Estimates, from a fitted model

Columns: ML-estimated bulk modulus [GPa]; ML-estimated formation enthalpy [eV/atom]; ML-estimated melting point [K]
RbAl2S3: 25.1 -1.5 1200
HoCoS3: 87 -1.4 1500
HgSe0.46S0.54: 55 -0.23 1000
TiSnP2O9: 49.3 -2.5 1300
BaMn2Tl2: 38.2 -0.13 1100
WI2Cl6: 11.3 -0.70 450
RbP3: 12.9 -0.33 790
Cu3Se2Rh: 91 -0.21 1100
Sc0.4Lu0.6: 51 -0.12 1700
CuSiS3: 38.7 -0.63 1000
K0.3Na1.7MgC2O6: 65 -2.1 1000
Na5Ni0.75Co0.25HO4: 47.9 -1.5 1000
NaSrMg2Cl7: 29.4 -2.4 840
Co2NaTe2: 35.9 -0.34 1100
V2AsTe: 81 -0.50 1700
TiSn: 101 -0.43 1600
FeSb: 84 -0.08 1300
Ti0.98Hf0.02H2: 134 -0.49 1300
Hf4Cl: 108 -0.67 2100
Zr0.2Ti0.8C0.9: 231 -1.0 3200
Gd11Pd4Sn9: 73 -0.9 1700
Zn0.99Sr0.01CO3: 124 -1.7 1200
GdRuO3: 183 -2.5 1900
Fe1.6Ni0.4P (#189): 168 -0.51 1400